Within ML-rev-vdW-DF2, Al10Ag2Au3 [No. 8] is found to have a net magnetization of 0.000 Bohr magnetons per atom.
Ca3Hf2ZrN6 [No. 12] was studied in ML-DFT-r2SCAN, where its phonon band center equals 333 cm^-1.